Estimated by a model fitted to DFT

formula & space group & case & functional & complex binding energy for total charge +2 [eV] \\
\hline
alpha-Al2O3 & R-3c & Be on Al's site next to Cl on O's site & ML-predicted HSE06 & 1.16 \\